# Estimates from a network trained on simulations for possibly hypothetical materials (not calculations)

1. largely disordered Sc/ZrO2 gate stack, with 2 O/nm² at the interface: ML-r2SCAN (remark: a learned potential made the glass) work per unit area to separate the interface without relaxation 5.3 J/m^2
2. NiPd3Se6 in R3: ML-r2SCAN estimated band-gap energy 0.0 eV
3. Ag2MgGeO4 in Pc: ML-r2SCAN+rVV10 shear elastic modulus 18 GPa
4. yttrium chromite (YCrO3) in C2/m: ML-r2SCAN+U effective mass of holes 6 m0
5. Pr0.6Zr0.4O1.7 gate dielectric on Si: ML-r2SCAN with hybrid band edges (remark: a learned potential made the glass; this method failed a lab check; 4f levels left out) conduction-band offset ΔEc (Pr0.6Zr0.4O1.7 relative to Si) 1.7 eV
6. R-3 BaSnF6(01-12) on Fm-3m CaSe(100): ML-r2SCAN+rVV10 (remark: this method failed a lab check) work per unit area to separate the interface into two free surfaces 0.5 J/m^2
7. monolayer MoSSe (Se side down) on PtTe: ML-r2SCAN+rVV10 with HSE06 band edges (remark: this method failed a lab check) φBn 1.2 eV
8. β-Al0.5In0.5GaO3/β-Al1.25Ga0.75O3 on β-Ga2O3(001): an ML model of a dielectric-dependent hybrid + SOC (remark: this method failed a lab check) VBO (β-Al0.5In0.5GaO3 − β-Al1.25Ga0.75O3) 0.4 eV
9. TaSi2 (0001) (C40 structure) with a NiAl (110) overlayer: ML-r2SCAN+rVV10 (remark: this method failed a lab check) reversible work per unit area to separate the interface into two free surfaces 3.7 J/m^2
10. PmSn3(100) in Ima2: ML-r2SCAN surface formation energy 0.7 J/m^2
11. a-Mo0.55Co0.31B0.14: ML-r2SCAN (remark: a learned potential made the glass) density (d) 9.4 g/cm³
12. corundum-type lutetium sulfide(0001): ML-r2SCAN meta-GGA (r2SCAN) adsorption energy for *N 2.0 eV